formula, symmetry, theory, remark, top optical phonon [cm-1]
Ir5O30Ta9, C2, ML-r2SCANh, without LO-TO splitting, 920
As4Pt4TiY2, P-31c, ML-r²SCAN, without LO-TO splitting, 267
AgBTe2, I-42d, ML-HSE06, without LO-TO splitting, 552
Ca3Fe2Si3O12, Ia-3d, ML-r2SCAN+U, without LO-TO splitting, 977
nickel diantimonide (NiSb2), C2/c, ML-r²SCAN, without LO-TO splitting, 237
PdScF6, P-1, ML-r²SCAN, without LO-TO splitting, 600
CoTi2WN5, P-1, ML-r²SCAN, without LO-TO splitting, 761
O8Sc2SnTe, Cmmm, ML-r2SCAN+U, without LO-TO splitting, 778
Mo2O8PrTl, P4/nnc, ML-r²SCAN, without LO-TO splitting, 936
P4SiSnZn2, I-4, ML-r2SCANh, without LO-TO splitting, 471
BiCl6HK2, P1, ML-r2SCAN+rVV10, without LO-TO splitting, 1639
Ba2CdCu2O6Zn, P4/mmm, ML-r²SCAN, without LO-TO splitting, 686
As2CaO6, P-31m, ML-r²SCAN, without LO-TO splitting, 743
AlDy3NiS7, P6_3, ML-r²SCAN, without LO-TO splitting, 484
AsBe2Ge2P3, C2, ML-r2SCANh, without LO-TO splitting, 588
ruthenium monosulfide (RuS), P4/nmm, ML-r2SCAN+rVV10, without LO-TO splitting, 403
orthorhombic lithium titanyl phosphate, -, ML-HSE06, without LO-TO splitting, 1188
Al9Cu12Ir3Pd4, Imm2, ML-r²SCAN, without LO-TO splitting, 374
AlAuS2, Cmme, ML-r2SCAN+rVV10, without LO-TO splitting, 487
C13H17Cl2NO, P2_1, ML-HSE06, without LO-TO splitting, 3278
BCa9Li8N15Si4, C2/m, ML-r²SCAN, without LO-TO splitting, 1141
HfS5Se5Zr, P-1, ML-r2SCAN+rVV10, without LO-TO splitting, 461
CaF8Li2, I-4, ML-r²SCAN, without LO-TO splitting, 617
Ba5O30Se2Te3Zr5, Pc, ML-r²SCAN, without LO-TO splitting, 897
CaF4Ge, P4/nmm, ML-r2SCAN+rVV10, without LO-TO splitting, 516
Ga3K6NaP6Rb2, Ibam, ML-r2SCAN+rVV10, without LO-TO splitting, 327
Zn3Ga6Ni11Ir18Ru4, P-3m1, ML-r²SCAN, without LO-TO splitting, 277
BaTlSiH, P3m1, ML-r²SCAN, without LO-TO splitting, 1467
Ni3(AsO4)2, P-1, ML-r²SCAN, without LO-TO splitting, 864
C7Co3Re2W7, Cmcm, ML-r²SCAN, without LO-TO splitting, 725
As4BeGe2Zn, I-4, ML-r2SCAN+rVV10, without LO-TO splitting, 499
CaPRbSe4, P2_1/m, ML-r2SCAN+rVV10, without LO-TO splitting, 459